Surrogate-model predictions

Crystal & Theory & Remark & Work of separation [J/m²] \\
\hline
cubic NiAl (110) on top of tetragonal Cu2HgSiTe4 (001) & estimated r2SCAN+rVV10 & this method failed a lab check: work of separation & 0.95 \\